Wherever a method is named below, the value is a machine-learned estimate of what it would give, not a calculation or measurement. Some random noise has been added.

The ML-predicted r2SCAN+rVV10 value of the relaxed work of separation (cost per unit area of detaching the film, with the impurity on the more favourable face) for Ir(111) on ZrO2(-111) (baddeleyite structure) with an amount of H equivalent to 0.29 ML where the two meet (remark: this method failed a lab check: a work of adhesion's change between two substrates) is 1.41 J/m².
In this work, the segregation energy (best interface site versus semiconductor bulk, negative values favour pile-up) for an extra O atom between lattice sites at the interface of amorphous Ho2Si2O7 on Si(001) (remark: an idealized interface; a learned potential made the glass) at the ML-predicted r2SCAN level is -1.40 eV.
The relaxed interfacial work of separation obtained with ML-predicted r2SCAN+rVV10 for Rh(001) on delafossite-type PtCoO2(01-12) with an amount of B equivalent to 3/4 ML between them (remark: this method has passed no lab check, and failed one on pairs that react) is about 2.66 J/m².
Here the interfacial work of separation for an interface holding 12.2 N atoms per square nanometre between Ni(111) and fluorite-type BaF2(111) (remark: not checked against measurements) is given by ML-predicted r2SCAN as about 0.21 J/m2.
ML-predicted r2SCAN predicts the segregation energy (final minus initial energy as the dopant leaves the semiconductor interior for the best interface site) for the Hf5Si3/SiGe(110) heterointerface hosting interstitial B (remark: an idealized interface) to be -3.55 eV.
Note on substitutional In at the ErBi/Si(110) interface (remark: an idealized interface): interface segregation energy (referenced to the dopant inside the semiconductor, negative if the best interface site attracts it) with ML-predicted r2SCAN is about -1.4 eV.
For a pair of adjacent defects in zinc-blende ZnTe comprising one Ni atom in place of a host Zn atom and the F-on-Te substitution, we find the ML-predicted HSE06 pair binding energy (neutral charge states, negative if unbound) to be 0.77 eV.
The ML-predicted HSE06 result for the binding energy (separated minus paired, all defects neutral) of the Y-on-Si substitution as a nearest neighbour of substitutional Hf on the Si site in SiGe (F-43m) is 1.6 eV.
Within the ML-predicted HSE06 approximation, the pair binding strength (energy by which the neutral pair lies below its separate neutral constituents) for the nearest-neighbour configuration of one Mn atom in an interstitial position and a substitutional Na atom in silicon takes the value 2.7 eV.
The value we adopt for the ML-predicted r2SCAN+rVV10 impurity-modified work of separation of the Pt(001)/IrO2(100) (rutile structure) interface with N at 1/4 monolayer coverage (remark: this method has passed no lab check, and failed one on pairs that react) is 2.8 J/m2.
With ML-predicted r2SCAN, the interfacial dopant segregation energy for the Mo_i defect at the boundary between Si(111) and a film of Zr5Ge3 (Mn5Si3 type) (remark: an idealized interface) is about -3.11 eV.
The predicted binding energy (drop in energy from two distant neutral defects to one neutral pair) for the Sn_Si substitutional defect and the Y-on-Si substitution on neighbouring sites in SiGe, ordered as zinc blende (the real alloy is random), using ML-predicted HSE06, is 0.2 eV.
For one C atom in place of a host O atom immediately neighbouring a single Si atom replacing O in BeO, the pairing energy (isolated neutral defects minus neutral pair, positive if bound) expected from ML-predicted HSE06 is about 5.2 eV.
Next is a single Li interstitial paired with the C interstitial at nearest-neighbour distance in monoclinic ZrO2, where ML-predicted HSE06 puts the neutral-pair binding energy (positive when the pair is more stable than its separate neutral parts) at 2.0 eV.
Here the interface segregation energy (lowest-energy interface site minus semiconductor bulk site) for the Zn-on-Ge substitution in the interfacial region of Sb/Ge(110) (remark: an idealized interface) is given by ML-predicted r2SCAN as -0.7 eV.
Entry for the Ga(010)/FeSi-type CoSi(001) boundary decorated with Cl at 11.5 atoms per nm² (remark: not checked against measurements): ML-predicted r2SCAN work of separation = 0.53 J/m².
Method: ML-predicted r2SCAN+rVV10; property: work of separation; structure: IrO2(110) (rutile structure) covered first with Cl at a dose of 1.1e15 cm^-2 and then with Pd(111) (remark: this method has passed no lab check, and failed one on pairs that react); value: 1.7 J/m2.
If ML-predicted HSE06 is used for Be substituting for Ge and Hf occupying one Ge site side by side in Ge (Fd-3m), the resulting pair binding energy (energy of the isolated neutral defects minus that of the neutral pair) is 0.48 eV.
